Estimates for ideal, clean interfaces

Q: What does ML-predicted r²SCAN+rVV10 give for a P63/mmc Hf2S (0001)/F-43m ZnTe (100) stack (remark: this method failed a lab check: work of separation)?
A: The work of separation is 2.24 J/m².

Q: What does ML-predicted r²SCAN+rVV10 give for an Ibam Ba2ZnBi2 (010)/Aea2 Si2CN4 (100) stack?
A: The work of separation is 0.71 J/m².

Task: estimate the ML-predicted r²SCAN+rVV10 result for a Pm-3m LaPd3 (111)/P63/mmc Zr2InN (0001) stack.
Answer: work of separation 3.26 J/m²

Task: estimate the ML-predicted r²SCAN+rVV10 result for a C2/m NbAs2 (10-1)/Pbam Ti9Se2 (010) stack.
Answer: work of separation 1.9 J/m²

Q: What does ML-predicted r²SCAN+rVV10 give for P4/mbm V3B2(201) on Fd-3m Ge(110) (remark: this method failed a lab check: work of separation)?
A: The work of separation is 3.07 J/m².

Q: What does ML-predicted r²SCAN+rVV10 give for Fm-3m NbC(100) on P-3m1 HfS2(0001) (remark: this method failed a lab check: work of separation)?
A: The work of separation is 0.87 J/m².

Task: estimate the ML-predicted r²SCAN+rVV10 result for P213 PtAl(111) on P-3m1 MgAl2C2(0001) (remark: this method failed a lab check: work of separation).
Answer: work of separation 2.44 J/m²

Task: estimate the ML-predicted r²SCAN+rVV10 result for a P63/mmc Be (10-10)/Pnma NiSi (001) stack.
Answer: work of separation 3.04 J/m²

Q: What does ML-predicted r²SCAN+rVV10 give for a R-3c Ni3C (01-12)/Pm-3m Ti3InN (111) stack?
A: The work of separation is 4.48 J/m².

Q: What does ML-predicted r²SCAN+rVV10 give for a C2/m Ni3Sn4 (20-1)/I4/mmm La2O2Te (101) stack (remark: this method failed a lab check: work of separation)?
A: The work of separation is 0.99 J/m².

Q: What does ML-predicted r²SCAN+rVV10 give for a R-3m Bi4Se3 (0001)/R-3m RbErO2 (0001) stack (remark: this method failed a lab check: work of separation)?
A: The work of separation is 0.34 J/m².

Q: What does ML-predicted r²SCAN+rVV10 give for a P63/mmc V2AlC (0001)/P-6m2 WC (11-20) stack?
A: The work of separation is 6.1 J/m².